Approximate values from a learned model for real and hypothetical materials

[ML-r2SCAN+rVV10] Bi₄MgNi₂ (Cmcm), Bi_Mg + Mg_Bi antisite pair, charge: 0: defect formation energy E_form of a closely spaced antisite pair = 1.11 eV
[ML-r2SCAN+rVV10 with HSE06 band edges] Mg-terminated potassium magnesium fluoride (001) with a palladium(111) overlayer: electron barrier height = 5.28 eV
[ML-r2SCAN+U on a learned potential's paths] Ca₂Na₁₄O₉ (P3̄), sodium vacancy migration, ion charge: 1, path: the easiest: migration barrier Em = 0.44 eV
[an ML model of the study of adsorption in HSE06 (starting from r2SCAN+rVV10's structures)] Co₂MgMn₄O₁₂ (C2), (201̄) surface plane: energy of adsorption of CO from the Heyd–Scuseria–Ernzerhof (HSE06) functional = -0.78 eV